Values estimated by a neural network for known or invented materials (not simulated directly):

ML-r2SCAN meta-GGA run on CoFeIr2 (Fm-3m, No. 225), neutral Fe vacancy, Fe-rich limit finished: defect formation enthalpy ΔH_f = 1.73 eV